Estimated by a model fitted to DFT

bcc Nb (100) grown on trigonal SiO2 (01-11) by surrogate r2SCAN+rVV10 (remark: this method failed a lab check: work of separation) -> W_sep 2.74 J/m2
monoclinic MoO2 (10-1) grown on rhombohedral ZnPdF6 (01-12) by surrogate r2SCAN+rVV10 (remark: this method failed a lab check: work of separation) -> W_sep 1.43 J/m2